# Values estimated by a neural network (not simulated directly)

According to ML-r²SCAN, from the Fermi surface, La2Cr27CdC22N6 [Cmcm] has a direction-averaged plasma frequency of 1.59 eV. At the ML-r2SCAN meta-GGA level, tetragonal FeRuScSr2 [#119] shows a Drude plasma energy ħΩ_p of 2.50 eV. At the ML-r²SCAN, from the Fermi surface level, monoclinic AuFePd7Pt5 [#8] shows a direction-averaged plasma frequency of 4.55 eV. According to ML-r2SCAN meta-GGA, tetragonal Ba2La2Nb4O13Sc6 [#85] has a Drude plasma energy ħΩ_p of 2.30 eV. According to ML-r²SCAN+rVV10, from the Fermi surface, rhombohedral I2Sm2Te [#166] has a direction-averaged plasma frequency of 3.14 eV. According to ML-r2SCAN meta-GGA, tetragonal FeGa4Ti [#140] has a Drude plasma energy ħΩ_p of 2.28 eV. According to ML-r2SCAN meta-GGA, cubic CaIrPdY [#216] has a Drude plasma energy ħΩ_p of 3.59 eV. At the ML-r2SCAN meta-GGA level, triclinic CoCr6Cu9Pd2 [#1] shows a Drude plasma energy ħΩ_p of 2.30 eV. According to ML-r2SCAN meta-GGA, monoclinic Ba18Ga3Pd6SnZn12 [#6] has a Drude plasma energy ħΩ_p of 1.59 eV. At the ML-r2SCAN meta-GGA level, tetragonal AlCu3Se4 [#121] shows a Drude plasma energy ħΩ_p of 3.36 eV. At the ML-r2SCAN meta-GGA level, tetragonal CoFe2Si [#99] shows a Drude plasma energy ħΩ_p of 4.59 eV. At the ML-r2SCAN meta-GGA level, Al7Zn16Si [P6mm] shows a Drude plasma energy ħΩ_p of 5.49 eV. At the ML-r2SCAN meta-GGA level, hexagonal In2La6Ni [#189] shows a Drude plasma energy ħΩ_p of 2.13 eV. According to ML-r2SCAN meta-GGA, tetragonal AuRhSi2Sr [#119] has a Drude plasma energy ħΩ_p of 4.81 eV. According to ML-r2SCAN meta-GGA, monoclinic La3Ni3Si [#12] has a Drude plasma energy ħΩ_p of 2.35 eV. According to ML-r2SCAN meta-GGA, LaMgSn2P2 [P-3m1] has a Drude plasma energy ħΩ_p of 4.25 eV. At the ML-r2SCAN meta-GGA level, hexagonal Ir5Mn [#189] shows a Drude plasma energy ħΩ_p of 4.19 eV. According to ML-r2SCAN meta-GGA, V2FeNi6 [C2/m] has a Drude plasma energy ħΩ_p of 2.68 eV. At the ML-r2SCAN meta-GGA level, tetragonal AgAuBiFe3K [#99] shows a Drude plasma energy ħΩ_p of 3.30 eV. At the ML-r2SCAN meta-GGA level, inverse Heusler GeMn2Ni shows a Drude plasma energy ħΩ_p of 3.75 eV. According to ML-r²SCAN+rVV10, AgAuRu2Se5 [P31m] has a Drude plasma energy ħΩ_p of 1.51 eV. At the ML-r2SCAN meta-GGA level, orthorhombic CuIrRhZr [#47] shows a Drude plasma energy ħΩ_p of 4.44 eV. At the ML-r²SCAN+rVV10 level, Ba6Zn3BiRh [Ima2] shows a Drude plasma energy ħΩ_p of 1.49 eV. At the ML-r2SCAN meta-GGA level, Cu4Ga [Pbam] shows a Drude plasma energy ħΩ_p of 7.94 eV.